Neural-network predictions for materials that may not exist (not calculations):

Compound & Symmetry & System & Theory & Remark & Result \\
\hline
orthorhombic disilver tungstate (Ag2WO4) & Fddd & (101) facet & ML-r²SCAN & - & DFT-r2SCAN adsorption energy of atomic fluorine 1.2 eV \\
β-Al0.5In0.5GaO3/β-Al0.5In0.25Ga1.25O3 heterostructure on β-Al0.25In0.5Ga1.25O3(010) & - & - & an ML model of a dielectric-dependent hybrid + SOC & this method failed a lab check & valence band step from β-Al0.5In0.25Ga1.25O3 to β-Al0.5In0.5GaO3 0.1 eV \\